Surrogate-model predictions

Within surrogate HSE06, the F_O-Li_Ge complex in rutile GeO2 (space group P42/mnm) is found to have a pair binding energy at total charge +2 of 0.69 eV.
Within ML-HSE06, the first-neighbour pair formed by an extra Na atom between lattice sites and Se substituting for Si in silicon is found to have a fixed-charge binding energy for Se_Si(0) + Na_i(+1) → Se_Si–Na_i(+1) of 0.48 eV.